A fitted model's guesses for known or invented materials (not calculations):

Task: estimate the ML-r2SCAN+rVV10 result for FrAgThS3 [Cc].
Answer: effective mass of holes 1.92 mₑ

Q: What does ML-r2SCAN with HSE06 band edges give for Mn on Zn's site in ZnO [P63mc] (in the growth that favours it most) (remark: further charges may be stable)?
A: The formation energy ΔEf with the Fermi level at the center of the bandgap is -0.17 eV.

Q: What does ML-r2SCAN+rVV10 with HSE06 band edges give for the Cu (001)–Y2Si2O7 (110) interface?
A: The φBn is 2.38 eV.

Q: What does ML-r2SCAN+rVV10 give for ZnCN2 [P21/c]?
A: The effective mass of holes is 1.64 mₑ.

Task: estimate the ML-r2SCAN result for Fr3SrCa2As3O12 [P21/m] (remark: without LO-TO splitting).
Answer: highest-frequency Γ mode without LO–TO splitting 859 cm⁻¹

Q: What does ML-r2SCAN give for the (210) surface of BeS2 [Pa-3]?
A: The ionization potential (IP) is 5.86 eV.

Q: What does ML-r2SCAN, from the Fermi surface give for Hf4Sc3AlGa3Co9Ni2 [I4/mmm]?
A: The mean free-carrier plasma frequency ωpl is 2.83 eV.

Task: estimate the ML-r2SCAN result for amorphous Pt76Ti16Si8 oxide (remark: a learned potential made the glass).
Answer: total dielectric constant (electronic + ionic) 14.0